Estimated by a model fitted to DFT

Within ML-hybrid DFT (HSE06), a defect pair of an Y dopant on a Hf site and an As dopant on a Zr site in ordered Hf0.5Zr0.5O2 [Pc, No. 7] (ordered alloy) (remark: shallow levels aren't counted) is found to have a transition level above valence band (+1/0) of 0.57 eV.